Machine-learning estimates, not calculations

crystal	functional	remark	work of separation [J/m²]
face-centered cubic Pd(100)/trigonal SrZn2P2(0001) junction	ML-r2SCAN+rVV10	this method failed a lab check: work of separation	2.41
hexagonal MoC(10-10)/rhombohedral RbTbSe2(10-11) junction	ML-r2SCAN+rVV10	this method failed a lab check: work of separation	0.58
monoclinic Pt3Si(11-1)/cubic AcH2(111) junction	ML-r2SCAN+rVV10	-	2.84
tetragonal BaS3(101)/cubic InP(111)A junction	ML-r2SCAN+rVV10	-	0.54
hexagonal LaCu2(0001)/MgCu2-type YPt2(110) junction	ML-r2SCAN+rVV10	-	3.22
GdFeO3-type SrRuO3(010)/ε-Ni3N(0001) junction	ML-r2SCAN+rVV10	-	3.08
A15 Nb3Au(111)/monoclinic Ba2Bi2O5(100) junction	ML-r2SCAN+rVV10	this method failed a lab check: work of separation	1.91
P6/mmm LaCu2(10-11) on Fm-3m NaCl(110)	ML-r2SCAN+rVV10	this method failed a lab check: work of separation	0.61
antifluorite Ir2P(100)/cubic perovskite KMgH3(100) junction	ML-r2SCAN+rVV10	this method failed a lab check: work of separation	1.3
D8m W5Si3(101)/cubic FeRh(110) junction	ML-r2SCAN+rVV10	-	3.85
orthorhombic CaBr2(110)/rhombohedral KErTe2(10-14) junction	ML-r2SCAN+rVV10	-	0.53
orthorhombic BaNb2O6(010)/rhombohedral GeTe(11-20) junction	ML-r2SCAN+rVV10	-	0.55
TaN(10-10) [P-62m]/hexagonal Ru(0001) junction	ML-r2SCAN+rVV10	-	4.25
tetragonal Ba2Nb5O9(001)/cubic SrS(100) junction	ML-r2SCAN+rVV10	this method failed a lab check: work of separation	1.81
hexagonal WN(0001)/rutile-type RuO2(100) junction	ML-r2SCAN+rVV10	-	4.83
Fm-3m Ag(100) on Fd-3m TiW(110) [bcc (110)]	ML-r2SCAN+rVV10	-	2.99